Estimates from a network trained on simulations for possibly hypothetical materials.

ML-r²SCAN+rVV10 run on C8H2I3NO4Pb [P3_1] finished: effective hole mass = 2.52 m_e
ML-r²SCAN+rVV10 run on melt-quenched amorphous Ge20P26Sc54 (remark: a learned potential made the glass) finished: formation energy per atom = -0.98 eV per atom
ML-r²SCAN+rVV10 with HSE06 band edges run on film of AlP(110) on ScPtSb(110), fit 2 finished: VBM of AlP relative to ScPtSb = -1.69 eV
ML-r²SCAN run on Zn10Ga10Ni3Pd3 [C2/m] finished: Drude plasma frequency = 5.07 eV
ML-r²SCAN run on Rb3HoZr2Sc7S15 [Cm] finished: Drude plasma frequency = 2.11 eV
ML-r²SCAN+rVV10 with HSE06 band edges run on film of Mg2Sn(111) on InGaN2(100) [wurtzite (11-20)] finished: VBM of Mg2Sn relative to InGaN2 = 1.53 eV
ML-r²SCAN run on Cu3ZrPrLiP3 [Amm2] finished: ρ(300 K) = 45.8 micro-ohm cm
ML-r²SCAN+rVV10 run on Nb2Ta2Ba5O15(010) slab [Cm] finished: ionization potential = 5.71 eV
ML-r²SCAN with HSE06 band edges run on IrSbP [P21/c], interstitial Cl, in the growth that favours it most (remark: further charges may be stable) finished: energy of defect formation with the Fermi level at the gap centre = 3.79 eV
ML-r²SCAN+rVV10 with HSE06 band edges run on rock-salt NbN(100)/Ba3P14(011) Schottky contact (remark: this method failed a lab check) finished: Schottky barrier Φ_n = 0.64 eV
ML-r²SCAN+rVV10 with HSE06 band edges run on Sn(100)/WO3(−101) interface finished: Schottky barrier Φ_n = 0.00 eV
ML-r²SCAN run on Cu5In6(121) slab [Immm] finished: surface energy σ = 0.67 J m-2